Compound & Space group & Functional & Static dielectric constant ε0 \\
\hline
Sr2Al5Ge3O14 & I4/mmm & ML-r2SCAN & 8 \\
Fr4CdNi3F12 & C222_1 & ML-r2SCAN+U and HSE06 & 7 \\
Ba2Cu(AsO4)2 & C2/m & ML-r2SCAN and HSE06 & 7 \\
C2H14F2I2N2O10Te2 & P-1 & ML-r2SCAN+U+rVV10 and HSE06 & 8 \\
Lu3Al5Se12 & Ia-3d & ML-r2SCAN & 14 \\
Al7InAg8H16F48 & P21/c & ML-r2SCAN & 6.1 \\
BaSrGaTaO6 & F-43m & ML-PBE0 & 31 \\
SnAu2HfS4 & C2/c & ML-HSEsol & 22 \\
K7Hg4TlTe4 & P-1 & ML-r2SCAN+rVV10 & 12 \\
GdZr6WO16 & I422 & ML-r2SCAN & 40 \\
LuSc2TiCuSe5S & P-1 & ML-r2SCAN & 24 \\
BeMn2F6 & P4_2/mnm & ML-r2SCAN+U and HSE06 & 6.5 \\
CaSn(CO3)2 & P-1 & ML-r2SCAN and r2SCAN+rVV10 & 15 \\
Fr2Ga12H12 & Fm-3 & ML-r2SCAN & 10 \\
K2VO(P2O7) & R-3m & ML-r2SCAN+U and HSE06 & 7 \\
SrY2O4 & Pnma & ML-r2SCAN and r2SCAN+rVV10 & 18 \\
Sr8CdS9 & P4/mbm & ML-r2SCAN & 14 \\
CaSiO3 & Pba2 & ML-PBE0 & 8 \\
Hf7ReH8Cl21F3 & P4/mmm & ML-r2SCAN and r2SCAN+rVV10 & 7 \\
Ca2SiO4 & I-42d & ML-r2SCANh & 8 \\
InPO4 & P1 & ML-r2SCAN & 8 \\
Ca3Sb2Te2S4 & R-3m & ML-r2SCAN and r2SCAN+rVV10 & 39 \\
Sr2GeO3 & P1 & ML-r2SCAN & 13 \\
LaScO2(O2) & Cm & ML-r2SCAN & 17 \\
Sr2CuF6 & Pba2 & ML-r2SCAN & 8 \\
Cs2K2BeZnF8 & Pnma & ML-r2SCAN and r2SCAN+rVV10 & 7 \\
Ba7CuFe6F34 & C2/m & ML-r2SCAN+U and HSE06 & 10 \\
NdBiO2S & P2_1/m & ML-r2SCAN & 25 \\
Cu2OBr2 & Fddd & ML-r2SCAN and HSE06 & 6.5 \\
RbF & Pbcm & ML-r2SCAN and r2SCAN+rVV10 & 6.3 \\
Cu2Ti3W2O12 & P2_1/c & ML-HSE06 & 36 \\
Ca2BaAsO6 & P2_1/m & ML-r2SCAN+U and HSE06 & 16 \\